- C18H21N (space group #2): ML-r2SCAN, quasi-harmonic to first order mean linear thermal expansion coefficient at 300 K from r2SCAN 25 ppm/°C